Neural-network predictions for known or invented materials (not first-principles results)

ML-r²SCAN run on Pt2AuSb (P4/mmm) finished: ε2 at 0.75 eV excluding the intraband (Drude) term = 29
ML-r2SCAN+rVV10 run on Cs2TeS4 (C2/m) finished: energy spacing of the two uppermost valence bands = 0.32 eV
ML-r²SCAN run on Sb2HfIn9 (P4/mmm) finished: second-order elastic constant C12 = 46 GPa
ML-r²SCAN run on Mg8Ir2Bi (Cm) finished: Drude plasma energy (maximum over directions) = 4.1 eV
ML-r²SCAN run on Mg2Ir3Zn3 (Amm2) finished: D(EF) with spin-orbit interaction = 0.41 per eV per atom
ML-r2SCAN+rVV10 run on amorphous Pd35In29Al20Ga16 oxide (remark: a learned potential made the glass) finished: mean bond distance = 2.03 Å
ML-r2SCAN+U run on NiTaAsO6 (P-31c) finished: width of the widest forbidden frequency range between phonon bands = 22 cm-1
ML-r²SCAN run on Y4MoRh5 (P4/mmm) finished: θD = 277 K